# Properties predicted by machine learning for known or invented materials

Within ML-hybrid DFT (HSE06), Cd_{Se} in magnesium cadmium selenide (MgCd3Se4) in I-42m, #121 (remark: further charges may be stable) is found to have an acceptor level (0/−1) above E_v of 2.34 eV.
Within ML-DFT (r2SCAN), Sr4HfZn2Cu3Au6 in Fm-3m is found to have an incompressibility of 67 GPa.
Within an ML model of a dielectric-dependent hybrid + spin-orbit coupling, β-Al0.75In0.5Ga0.75O3/β-Al0.5Ga1.5O3 on β-Ga2O3(010) (remark: this method failed a lab check) is found to have a barrier height for electrons going from β-Al0.75In0.5Ga0.75O3 to β-Al0.5Ga1.5O3 of 0.52 eV.
a Si0.625Ge0.25Sn0.125/Si0.75Ge0.25 heterostructure, coherently strained to (001)-oriented Ge was studied in ML-HSE06 + spin-orbit coupling (remark: this method failed a lab check), where its barrier height for holes going from Si0.625Ge0.25Sn0.125 to Si0.75Ge0.25 equals 0.09 eV.